1. NiPtCl6 in R-3: ML-DFT-r2SCAN static dielectric constant ε$_0$ 5.96